Surrogate-model predictions

ML-predicted r2SCAN+rVV10 gives aluminum antimonide (100) (F-43m)/platinum dioxide (110) (Pnnm) a work of separation W_sep of 3.36 J m⁻².

ML-predicted r2SCAN+rVV10 gives HoRh(100) (Pm-3m)/strontium(10-11) (P6_3/mmc) a work of separation W_sep of 2.28 J m⁻².

ML-predicted r2SCAN+rVV10 predicts that P4/nmm PbClF(001) on I4/mmm BaO2(001) has a work of separation W_sep of 0.33 J m⁻².

ML-predicted r2SCAN+rVV10 gives V3B2(110) (P4/mbm)/hafnium dihydride (112) (I4/mmm) a work of separation W_sep of 3.46 J m⁻².

ML-predicted r2SCAN+rVV10 gives palladium(100) (Fm-3m)/ruthenium aluminide (110) (Pm-3m) a work of separation W_sep of 4.26 J m⁻².

ML-predicted r2SCAN+rVV10 predicts that magnesium(0001) (P6_3/mmc)/SrMg(110) (Pm-3m) has a work of separation W_sep of 1.16 J m⁻².

ML-predicted r2SCAN+rVV10 predicts that cadmium(0001) on top of S-terminated Ti2SC(0001) (211 MAX type) (remark: this method has passed no lab check, and failed one on pairs that react) has a work of separation W_sep of 1.22 J m⁻².

ML-predicted r2SCAN+rVV10 gives TiGa3(001) (I4/mmm)/germanium telluride (100) (Fm-3m) (remark: this method failed a lab check: work of separation) a work of separation W_sep of 1.59 J m⁻².

ML-predicted r2SCAN+rVV10 gives Y5Si3(10-10) (P6_3/mcm)/scandium monosilicide (001) (Cmcm) a work of separation W_sep of 2.02 J m⁻².

ML-predicted r2SCAN+rVV10 gives calcium(110) (Fm-3m)/rubidium hexachloroplatinate (110) (Fm-3m) (remark: this method failed a lab check: work of separation) a work of separation W_sep of 3.31 J m⁻².

ML-predicted r2SCAN+rVV10 gives Re(0001) on Li3PO4(010) (lithiophosphate structure) (remark: this method failed a lab check: a work of adhesion's change between two substrates) a work of separation W_sep of 0.69 J m⁻².

ML-predicted r2SCAN+rVV10 gives cobalt(II,III) oxide (100) (Fd-3m)/Ca3Ti2O7(100) (Cmc2_1) a work of separation W_sep of 2.23 J m⁻².

ML-predicted r2SCAN+rVV10 predicts that P63/mmc Tc(0001) on P42/nmc HfO2(101) (remark: this method failed a lab check: work of separation) has a work of separation W_sep of 1.85 J m⁻².

ML-predicted r2SCAN+rVV10 predicts that trinickel silicide (110) (Pm-3m)/tantalum nitride (10-10) (P-62m) has a work of separation W_sep of 4.32 J m⁻².

ML-predicted r2SCAN+rVV10 gives vanadium(100) (Im-3m)/V3S(110) (I-42m) a work of separation W_sep of 4.03 J m⁻².

ML-predicted r2SCAN+rVV10 predicts that Fm-3m Pd(100) on Pm-3n Nb3Pt(100) has a work of separation W_sep of 4.66 J m⁻².

ML-predicted r2SCAN+rVV10 gives Pca21 ZrO2(100) on Ibam Ba2ZnBi2(010) a work of separation W_sep of 0.78 J m⁻².

ML-predicted r2SCAN+rVV10 predicts that potassium(111) (Im-3m)/thulium oxysulfide (0001) (P-3m1) (remark: this method failed a lab check: work of separation) has a work of separation W_sep of 0.82 J m⁻².

ML-predicted r2SCAN+rVV10 gives tellurium trioxide (01-12) (R-3c)/rhodium trifluoride (01-12) (R-3c) a work of separation W_sep of 2.71 J m⁻².

ML-predicted r2SCAN+rVV10 predicts that RuAl(110) on TiSi2(010) (C54 structure) (remark: this method has passed no lab check, and failed one on pairs that react) has a work of separation W_sep of 4.33 J m⁻².

ML-predicted r2SCAN+rVV10 gives Pnnm Pd2B(101) on P-6m2 WN(0001) a work of separation W_sep of 4.97 J m⁻².

ML-predicted r2SCAN+rVV10 gives P-3m1 MgI2(01-11) on R-3m MgCN2(01-12) a work of separation W_sep of 0.33 J m⁻².

ML-predicted r2SCAN+rVV10 gives palladium diselenide (001) (Pbca)/InGaO3(11-20) (P6_3/mmc) a work of separation W_sep of 0.58 J m⁻².

ML-predicted r2SCAN+rVV10 predicts that Pnma NiGe(011) on P63/mmc V2GaC(0001) has a work of separation W_sep of 3.79 J m⁻².